Learned estimates of DFT results for materials that may not exist (not calculations):

ML-DFT (r2SCAN) gives SrIrF5 (C2/c) an electron effective mass m* of 2.16 m0.
ML-DFT (r2SCAN) predicts that Bi3MnS6 (P2_1/m) has an electron effective mass m* of 1.75 m0.
ML-DFT (r2SCAN) predicts that Na2Cl5 (R3m) has an electron effective mass m* of 5.0 m0.
ML-r2SCAN+rVV10 predicts that Cs9Li7HfSc7BrCl40 (C2/m) has an electron effective mass m* of 10.5 m0.